Estimates for ideal, clean interfaces

estimated r2SCAN+rVV10 predicts that P63/mmc Nb2GaC(0001) on P21/c Pt5Se4(001) has a work of separation of 3.38 J/m^2.
estimated r2SCAN+rVV10 gives P6_3/mmc NiAs(10-10) on top of I4_1/a CaWO4(001) (remark: this method failed a lab check: work of separation) a work of separation of 0.31 J/m^2.
estimated r2SCAN+rVV10 predicts that Cmcm Hf3AlN(021) on top of Pm-3m SmRh(110) has a work of separation of 3.14 J/m^2.
estimated r2SCAN+rVV10 gives P6_3/mmc PdTe(10-10) on top of Pa-3 RuS2(100) (remark: this method failed a lab check: work of separation) a work of separation of 1.04 J/m^2.